Machine-learning estimates, not calculations

2H-AlN, single Li interstitial and Lu at a site normally held by Al on neighbouring sites; surrogate HSE06 (remark: shallow levels aren't counted); +1/-1 ionization level above the VBM: 5.2 eV
baddeleyite-type HfO2, interstitial Cu immediately neighbouring a single F interstitial; estimated HSE06; binding energy for Cu_i(+2) + F_i(0) → Cu_i–F_i(+2): 0.57 eV
4H-SiC in P63mc, N_Si-H_i pair; ML-estimated HSE06; binding energy evaluated at mid-gap: 1.97 eV
MgO, diffusing Cl interstitials in charge state -1, rock-salt; estimated r2SCAN; migration barrier: 1.46 eV
zircon (ZrSiO4), Na on the Si sublattice immediately neighbouring Al occupying one Si site; ML-estimated HSE06; charge-conserving binding energy for Al_Si(-1) + Na_Si(-1) → Al_Si–Na_Si(-2): 0.12 eV
zinc-blende ZnSe, Li on Zn's site next to Mo on Zn's site; estimated HSE06 (remark: shallow levels aren't counted); energy of the +1/0 transition above the valence band top: 0.98 eV
beta-Ga2O3 in C2/m, W_Ga-V_Ga complex; ML-estimated HSE06 (remark: shallow levels aren't counted); thermodynamic 0/-1 level above the valence band: 2.74 eV
anatase (TiO2), 1NN complex of Hf occupying one Ti site with the La-on-Ti substitution; surrogate HSE06; Fermi-level-dependent binding energy at the conduction band's bottom: -0.08 eV
Hf0.5Zr0.5O2 in hafnia's polar orthorhombic form, with Hf and Zr in alternate (001) planes, Ga atom occupying a Hf site beside Cu replacing a Hf atom; ML-predicted HSE06; energy gain upon Cu_Hf(-3) + Ga_Hf(-1) → Cu_Hf–Ga_Hf(-4): -0.09 eV
α-Al2O3, O atom at an interstitial site beside I at an O site; ML-HSE06; binding energy (positive if they attract) (I_O(+1) + O_i(0) → I_O–O_i(+1)): 0.75 eV
zinc-blende GaP in F-43m, complex of Al at a Ga site and a Fe atom occupying a Ga site; ML-estimated HSE06; charge-neutral pair binding energy: 0.05 eV
germanium, Li interstitial with the N-on-Ge substitution as its nearest neighbour; estimated HSE06; neutral complex dissociation energy: 1.35 eV
hexagonal La2O3, Ga on the La site next to Ta at a La site; ML-HSE06 (remark: shallow levels aren't counted); -1/-2 thermodynamic level (from VBM): 4.64 eV
ZrO2, Sc in interstitial configuration, q = +3, monoclinic; estimated HSE06; energy barrier for diffusion (excluding formation): 2.06 eV
zinc-blende AlAs in F-43m, Ca on the Al sublattice paired with the Sc_Al substitutional defect at nearest-neighbour distance; ML-estimated HSE06; pair binding energy for a Fermi level at the valence band's top: 0.03 eV
zinc-blende GaAs in F-43m, one Se atom in place of a host As atom as a nearest neighbour of Nb on the Ga sublattice; surrogate HSE06 (remark: shallow levels aren't counted); CBM-referenced depth of ε(+2/+1): 1.19 eV